Compound, Symmetry, Functional, Reflectance at a wavelength of 650 nm [%]
Tb2Pt6Ga, C2/m, ML-r2SCAN, 57
Sr4CoGa12, P4/mmm, ML-r2SCAN, 68